Estimated by a model fitted to DFT

| formula | functional | remark | result |
|---|---|---|---|
| trigonal Ti$_{2}$O(0001) with a hexagonal LiPd(10$\bar{1}$1) overlayer | ML-r²SCAN+rVV10 | - | work per unit area to separate the interface into two free surfaces 3.6 J/m² |
| W(110) on Bi2O3(−101) (bismite structure) | ML-r²SCAN+rVV10 | this method failed a lab check: a work of adhesion's change between two substrates | reversible work per unit area to separate the interface into two free surfaces 2.1 J/m² |
| cubic Pd$_{13}$Te$_{3}$(111) with a hexagonal Ti$_{2}$AlC(0001) overlayer | ML-r²SCAN+rVV10 | - | work per unit area to separate the interface into two free surfaces 4.3 J/m² |
| A15 Nb$_{3}$Te(100) with an orthorhombic Y$_{4}$C$_{5}$(010) overlayer | ML-r²SCAN+rVV10 | - | work per unit area to separate the interface into two free surfaces 3.1 J/m² |
| tetragonal NbPd$_{3}$(001) with a hexagonal CuS(0001) overlayer | ML-r²SCAN+rVV10 | - | work per unit area to separate the interface into two free surfaces 2.8 J/m² |
| cubic Mg$_{2}$Sn(110) with a cubic SiGe(110) overlayer | ML-r²SCAN+rVV10 | - | work per unit area to separate the interface into two free surfaces 1.4 J/m² |
| Y(0001) in contact with fluorite-type PbF$_{2}$(111) | ML-r²SCAN+rVV10 | this method failed a lab check: a work of adhesion's change between two substrates | reversible work per unit area to separate the interface into two free surfaces 2.7 J/m² |
| zinc-blende AlSb(110) with a δ-NbN(100) overlayer | ML-r²SCAN+rVV10 | this method failed a lab check: work of separation | work per unit area to separate the interface into two free surfaces 1 J/m² |
| tetragonal ZnSiAs$_{2}$(110) with a body-centered tetragonal In(110) overlayer | ML-r²SCAN+rVV10 | this method failed a lab check: work of separation | work per unit area to separate the interface into two free surfaces 0.9 J/m² |
| cubic AlP(110) with a monoclinic MgGeO$_{3}$(110) overlayer | ML-r²SCAN+rVV10 | - | work per unit area to separate the interface into two free surfaces 0.7 J/m² |
| cubic Li$_{2}$S(110) with a monoclinic HfS$_{3}$(001) overlayer | ML-r²SCAN+rVV10 | - | work per unit area to separate the interface into two free surfaces 0.3 J/m² |
| trigonal HfTe$_{2}$(0001) with a cubic YB$_{6}$(111) overlayer | ML-r²SCAN+rVV10 | - | work per unit area to separate the interface into two free surfaces 0.5 J/m² |
| orthorhombic Cu$_{3}$Ge(100) with a cubic TbHg(110) overlayer | ML-r²SCAN+rVV10 | - | work per unit area to separate the interface into two free surfaces 2.3 J/m² |
| Bi(0001) in contact with fluorite-type PbF$_{2}$(111) | ML-r²SCAN+rVV10 | this method failed a lab check: a work of adhesion's change between two substrates | reversible work per unit area to separate the interface into two free surfaces 0.3 J/m² |
| cubic CeO$_{2}$(110) with a TiO$_{2}$(112) [I4$_{1}$/amd] overlayer | ML-r²SCAN+rVV10 | - | work per unit area to separate the interface into two free surfaces 0.7 J/m² |
| tetragonal Ca$_{4}$Sb$_{2}$O(001) with a bcc Ta(100) overlayer | ML-r²SCAN+rVV10 | this method failed a lab check: work of separation | work per unit area to separate the interface into two free surfaces 1.6 J/m² |